# Properties predicted by machine learning for possibly hypothetical materials

[ML-r2SCAN+rVV10 with HSE06 band edges] Sb(0001) on SnO2-terminated BaSnO3(001): φ_Bn = 0.13 eV
[ML-r²SCAN] magnesium metal (I4/mmm, no. 139), dilute Ni impurity: ΔH_sol (elemental solute reference) = 0.36 eV
[ML-r2SCAN+rVV10] amorphous P-Si-Zn-Al-O (cation ratio P:Si:Zn:Al = 37:27:21:15) (remark: a learned potential made the glass): ρ = 2.81 g cm⁻³
[ML-r²SCAN] S2 Ti9 (Pbam, no. 55): plasma energy = 1.51 eV
[ML-r²SCAN] V4NbC4 (I4/m), (001) surface: specific surface energy = 1.85 J/m²
[ML-r2SCAN+D3] amorphous germanium-arsenic-selenium (31 at.% Ge, 4 at.% As and 65 at.% Se) (remark: a learned potential made the glass): formation energy E_f = -0.16 eV/atom
[ML-r²SCAN] Ge1 N1 Ti6(10-14) slab (R-3m, no. 166): specific surface energy = 2.16 J/m²
[ML-r²SCAN] N6 Na4 Si2 Sr3(110) slab (C2/m, no. 12), from the bulk band edges: VBM depth below vacuum = 1.89 eV
[ML-r2SCAN+rVV10] CuAu(101) on GaPO4(01−12) (remark: this method failed a lab check): ideal work of separation = 0.72 J/m²
[an ML model of a dielectric-dependent hybrid + spin-orbit coupling] β-Al1.25In0.5Ga0.25O3/β-Al0.75In0.5Ga0.75O3 on β-Ga2O3(010) (remark: this method failed a lab check): CBO (β-Al0.75In0.5Ga0.75O3 relative to β-Al1.25In0.5Ga0.25O3) = -0.45 eV
[ML-r²SCAN] YSc15Zr4 (P4/mmm): plasma energy = 2.02 eV
[ML-r2SCAN+rVV10] CoAl(110) on Hf-terminated SrHfO3(010) (remark: this method failed a lab check): ideal work of separation = 1.38 J/m²